# Approximate values from a learned model for known or invented materials (not calculations)

| crystal | symmetry | method | result |
|---|---|---|---|
| Pb (001) on a KCl (110) substrate | - | ML-r2SCAN+rVV10 with HSE06 band edges | Schottky barrier Φn 2.86 eV |
| Ra₃Ir₂H₁₂ | No. 164 | ML-r2SCAN+rVV10 | electron effective mass m* 0.90 m₀ |
| Rb₈NaSi₄Ag₇S₁₆ | No. 15 | ML-r2SCAN+rVV10 | shear modulus G 11.3 GPa |
| CoRu2Si2 | I4/mmm | ML-r2SCAN | formation energy -0.49 eV/atom |